Machine-learning estimates, not calculations

| compound | theory | remark | work of separation [J m-2] |
|---|---|---|---|
| Cu (111) on top of LaGaO₃ (010) (orthorhombic perovskite type) | estimated r²SCAN+rVV10 | this method failed a lab check: a work of adhesion's change between two substrates | 2 |
| orthorhombic Y₃Ge₄ (001) deposited on tetragonal MoO₂ (100) | estimated r²SCAN+rVV10 | - | 1.8 |